Machine-learning estimates:

| crystal | space group | system | functional | remark | result |
|---|---|---|---|---|---|
| Mo3Dy2O12 | Pba2, orthorhombic | interstitial oxygen (O(i)) | ML-r²SCAN with HSE06 band edges | further charges may be stable; 4f levels left out | (+1/0) level relative to the valence band maximum 1.41 eV |
| crystalline Fe3Nb/a-ZrO2 interface | - | - | ML-r2SCAN | a learned potential made the glass; this method failed a lab check | WF_eff 3.95 eV |